ML estimates for possibly hypothetical materials (not calculations):

melt-quenched amorphous Mg0.45P0.32Si0.23Ox by ML-r2SCAN+rVV10 (remark: a learned potential made the glass) -> formation energy -2.84 eV/atom
Zn4Te3Se (space group P-43m), Eu replacing Zn (Eu_Zn), in the growth that favours it most by ML-r2SCAN+rVV10 with HSE06 band edges (remark: further charges may be stable) -> formation energy with Fermi level in mid gap 1.77 eV
CdSb2O4 (space group P-1) by ML-r2SCAN+rVV10 -> estimated band gap 2.82 eV
(0 0 1)-oriented Ru3La7 surface (space group Pnma) by ML-r2SCAN -> work function 2.54 eV
(10-12)-oriented Zn2Ag2MgSr surface (space group P-3m1) by an ML model of the study of adsorption in HSE06+D4 (starting from r2SCAN's structures) -> adsorption energy of HCOO by HSE06+D4 -3.02 eV
(0 1 0)-oriented ZnMgAs4 surface (space group F222) by ML-RPBE -> adsorption energy of N by RPBE 1.15 eV
Bi2Y4O9 (space group Pbam), neutral Y vacancy, Y-rich by ML-r2SCAN+U -> defect formation energy 12.59 eV
melt-quenched amorphous W0.72H0.28 (density 2.187 g/cm³) by ML-r2SCAN+rVV10 (remark: a learned potential made the glass) -> formation energy 0.43 eV/atom
CaSnV2O8 (space group I-4m2), Ca on Sn's site, in the growth that favours it most by ML-r2SCAN with HSE06 band edges (remark: further charges may be stable) -> formation energy with Fermi level in mid gap 2.40 eV
amorphous Al43Hf21Si20Ti16 oxide by ML-r2SCAN+rVV10 (remark: a learned potential made the glass) -> density 4.60 g/cm³
LaFe3O6 (space group P-1), single La ↔ Fe site swap, charge: 0 by ML-r2SCAN -> energy to exchange two nearby atoms 2.59 eV
Fe2Ga2ZnV5O19 (space group P-1) by ML-r2SCAN+U -> energy of formation -2.17 eV per atom
(1 1 1)-oriented Ti2ScAsN2 surface (space group P4/nmm) by ML-r2SCAN -> adsorption energy of CH3 by r2SCAN 0.12 eV
Sn2MgO5 (space group Cmcm), H interstitial (H_i) by ML-DD-RSH-CAM (remark: further charges may be stable) -> transition level above valence band (+1/0) 5.23 eV
(1 1 1)-oriented RhRuZr2 surface (space group Fm-3m) by ML-r2SCAN -> work function 3.47 eV
Mn3La4AsSi4B12 (space group C222) by ML-r2SCAN -> estimated band gap 0.00 eV
Y11CaB2S10 (space group I4mm) by ML-r2SCAN+rVV10 (remark: without LO-TO splitting) -> top optical phonon 453 cm⁻¹
W2SeS3 (space group P3m1), missing S atom (V_S) by ML-HSE06 (remark: further charges may be stable) -> transition level above valence band (0/-1) 1.07 eV
SmYNiGe3Bi2 (space group Pm) by ML-r2SCAN -> bulk modulus 69 GPa
thorium(IV) selenide (ThSe2) (space group P2_1/c) by ML-r2SCAN+rVV10 -> hole mass 0.42 m_e
CoAl(110) on MgWO4(010) (wolframite structure) by ML-r2SCAN+rVV10 (remark: this method failed a lab check) -> work of separation 0.73 J/m²
R-3m GaGeTe(0001)/R-3m RbLaO2(10-14) stack by ML-r2SCAN+rVV10 with HSE06 band edges -> valence offset (film less substrate) 0.43 eV
P6_3/mmc Ti2InN(10-10)/I-4 ZnGa2S4(100) by ML-r2SCAN+rVV10 with HSE06 band edges (remark: this method failed a lab check) -> electron barrier 1.28 eV
melt-quenched amorphous Si0.34Zr0.24Hf0.23Al0.19Ox by ML-r2SCAN+rVV10 (remark: a learned potential made the glass) -> Young's modulus 106 GPa